Estimates for ideal, clean interfaces

compound & method & remark & work of separation [J m-2] \\
\hline
B2 TbZn(111)/hexagonal tungsten mononitride (0001) & estimated r2SCAN+rVV10 & - & 4.64 \\
cubic niobium monoxide (100)/NaCl-type gadolinium antimonide (100) & estimated r2SCAN+rVV10 & - & 2.99 \\
tetragonal SrGa$_{4}$(103)/cubic copper(I) iodide (100) & estimated r2SCAN+rVV10 & this method failed a lab check: work of separation & 0.68 \\
Imm2 SrSi6N8(010) on R3m KNO3(11-20) & estimated r2SCAN+rVV10 & - & 0.94 \\